Estimates from a network trained on simulations

Mn2ScTaO6 (R3) was studied in ML-r²SCANh, where its predicted smallest valence-to-conduction band separation at the same k-point equals 4.03 eV.
Li2TlMnO4 (Cc) was studied in ML-HSE06 hybrid DFT, where its predicted smallest valence-to-conduction band separation at the same k-point equals 2.54 eV.
TeMoO4 (C2) was studied in ML-HSE06 hybrid DFT, where its predicted smallest valence-to-conduction band separation at the same k-point equals 2.16 eV.
BaCuV2O7 (P-1) was studied in ML-r2SCAN meta-GGA, where its predicted smallest valence-to-conduction band separation at the same k-point equals 1.45 eV.
Within ML-HSE06 hybrid DFT, AgSm3Ti2Sb2O14 (P2/c) (remark: 4f levels left out) is found to have a predicted smallest valence-to-conduction band separation at the same k-point of 3.46 eV.
Within ML-HSE06 hybrid DFT, Na2RuBiO6 (P21/c) is found to have a predicted smallest valence-to-conduction band separation at the same k-point of 1.23 eV.
Within ML-r²SCAN+rVV10, Ta(CO2)O (P42/m) is found to have a predicted smallest valence-to-conduction band separation at the same k-point of 1.64 eV.
Within ML-r2SCAN meta-GGA, TmWO4Br (P-1) (remark: 4f levels left out) is found to have a predicted smallest valence-to-conduction band separation at the same k-point of 3.23 eV.